# Predictions of a model fitted to DFT for materials that may not exist

- CeGdCo8Ga2 in Pc: ML-GGA-PBEsol room-temperature resistivity 72 μΩ·cm
- Zr3CN2 in P-3m1: ML-r²SCAN room-temperature resistivity 14 μΩ·cm
- YBi2 in C2/m: ML-r²SCAN room-temperature resistivity 52 μΩ·cm
- intermetallic RhPt9Zn2 in P4/mmm: ML-r²SCAN room-temperature resistivity 26 μΩ·cm
- La3NTe in Pnma: ML-r²SCAN room-temperature resistivity 143 μΩ·cm
- gold bismuth arsenide AuBi2As in R-3m: ML-r²SCAN room-temperature resistivity 16 μΩ·cm
- titanium tungsten silicide Ti2WSi2 in P4/mbm: ML-r²SCAN room-temperature resistivity 28 μΩ·cm
- Y15Nb4CS3N3 in P4/mmm: ML-r²SCAN room-temperature resistivity 95 μΩ·cm
- Sr2SiRh6Au in P4/mmm: ML-r²SCAN room-temperature resistivity 33 μΩ·cm
- nickel uranium germanide Ni2UGe in P63/mmc: ML-PBEsol+SOC room-temperature resistivity 83 μΩ·cm
- Zr3Rh4In in Pmma: ML-r²SCAN room-temperature resistivity 58 μΩ·cm
- La2PSe in Pmma: ML-r²SCAN room-temperature resistivity 26 μΩ·cm